Estimated by a model fitted to DFT

1. I-42d CdSnAs2(101) on P-4m2 InGaSb2(100) [zincblende (110)]: ML-predicted r²SCAN+rVV10 work of separation per unit area 0.8 J m⁻²
2. cubic Mo3Ga(110)/cubic Nb3Pt(100) interface: ML-predicted r²SCAN+rVV10 work of separation per unit area 5.2 J m⁻²
3. orthorhombic HfSi2(010)/trigonal Sc2C(01-11) interface: ML-predicted r²SCAN+rVV10 work of separation per unit area 2.8 J m⁻²
4. γ′-Cu3Al(100)/tetragonal Mn2Au(001) interface: ML-predicted r²SCAN+rVV10 work of separation per unit area 2.7 J m⁻²
5. P4/mmm NbIr(100) on P63/mmc Sm(0001): ML-predicted r²SCAN+rVV10 work of separation per unit area 4.1 J m⁻²
6. cubic ZrO2(110)/monoclinic YTaO4(001) interface: ML-predicted r²SCAN+rVV10 work of separation per unit area 1.7 J m⁻²
7. I4/mcm Hf2Ge(211) on I4/mmm NbPd3(101): ML-predicted r²SCAN+rVV10 work of separation per unit area 4.1 J m⁻²
8. tetragonal Hf2Si(001)/fcc Au(100) interface: ML-predicted r²SCAN+rVV10 work of separation per unit area 4.5 J m⁻²
9. orthorhombic AlGaN2(100) [wurtzite (11-20)]/orthorhombic Ca2Sn(001) interface: ML-predicted r²SCAN+rVV10 work of separation per unit area 1.5 J m⁻²
10. Fm-3m Cu(110) on Pnnm In4Te3(010): ML-predicted r²SCAN+rVV10 (remark: this method failed a lab check: work of separation) work of separation per unit area 0.9 J m⁻²
11. tetragonal BaO2(001)/monoclinic As2Te3(001) interface: ML-predicted r²SCAN+rVV10 work of separation per unit area 0.5 J m⁻²
12. rhombohedral Ti8C5(01-12)/h-YInO3(10-10) interface: ML-predicted r²SCAN+rVV10 (remark: this method failed a lab check: work of separation) work of separation per unit area 2.7 J m⁻²
13. orthorhombic Ag3Sn(100)/cubic LaMg2(111) interface: ML-predicted r²SCAN+rVV10 work of separation per unit area 2.1 J m⁻²
14. hexagonal Nb2GaC(10-10)/orthorhombic Pd2B(110) interface: ML-predicted r²SCAN+rVV10 work of separation per unit area 2.8 J m⁻²
15. α-MoGe2(100)/perovskite Ti3AlC(110) interface: ML-predicted r²SCAN+rVV10 work of separation per unit area 4.5 J m⁻²
16. monoclinic Hf2Te(001)/AlB2-type YSi2(11-20) interface: ML-predicted r²SCAN+rVV10 work of separation per unit area 1.2 J m⁻²